ML estimates for materials that may not exist (not calculations)

ML-r2SCAN predicts that Hf2NiCu in C2, monoclinic has an interband ε2 (1 eV) of 47.2.
ML-r2SCAN gives MgScZnGePd in Imm2 an interband ε2 (1 eV) of 23.0.
ML-r2SCAN predicts that La2Pt5Si3 in Ibam has an interband ε2 (1 eV) of 36.2.
ML-r2SCAN predicts that Ta11Fe2Ru9W4 in Amm2, orthorhombic has an interband ε2 (1 eV) of 45.0.
ML-r2SCAN gives Sc7Te in Fm-3m, cubic an interband ε2 (1 eV) of 33.6.
ML-r2SCAN gives CrPt6In in P4/mmm an interband ε2 (1 eV) of 42.1.
ML-r2SCAN predicts that Sr2RuRhSi2 in P-4m2 has an interband ε2 (1 eV) of 19.7.
ML-r2SCAN gives PuMo6S8 in R-3 an interband ε2 (1 eV) of 3.97.
ML-r2SCAN gives LaAuSn2Ga in I-4m2 an interband ε2 (1 eV) of 41.7.
ML-r2SCAN gives Sc8GaS8 in Immm an interband ε2 (1 eV) of 6.5.
ML-r2SCAN gives CuAlN2 in I-42d, tetragonal an interband ε2 (1 eV) of 13.9.
ML-r2SCAN predicts that Ba9Al9In24Fe10Ge6 in Immm, orthorhombic has an interband ε2 (1 eV) of 37.3.
ML-r2SCAN predicts that Al6GaSi3Ni2Au6 in P4/nmm, tetragonal has an interband ε2 (1 eV) of 26.8.
ML-r2SCAN gives SrSc4Al6ZnAg2 in Pnma, orthorhombic an interband ε2 (1 eV) of 35.8.
ML-r2SCAN gives Rh2Ag6Au in C2/m an interband ε2 (1 eV) of 39.6.
ML-r2SCAN predicts that Re12Fe17 in I-43m, cubic has an interband ε2 (1 eV) of 56.
ML-r2SCAN predicts that BaCuSi2 in Cmcm, orthorhombic has an interband ε2 (1 eV) of 18.3.
ML-r2SCAN gives Sc2RhCuMn4 in Amm2, orthorhombic an interband ε2 (1 eV) of 38.5.
ML-r2SCAN predicts that Ca7Si8NiBiRh7 in R3m, rhombohedral has an interband ε2 (1 eV) of 24.2.
ML-r2SCAN predicts that Sc3NbIn2Co4Bi in Amm2, orthorhombic has an interband ε2 (1 eV) of 28.1.
ML-r2SCAN gives Zr8FeCo4Cu6Pt2 in Amm2, orthorhombic an interband ε2 (1 eV) of 36.0.
ML-r2SCAN gives SmIr2Ge2 in P4/nmm, tetragonal an interband ε2 (1 eV) of 33.4.
ML-r2SCAN gives MgPdAuGa in F-43m an interband ε2 (1 eV) of 6.2.
ML-r2SCAN predicts that AgIrO4 in P-1, triclinic has an interband ε2 (1 eV) of 20.5.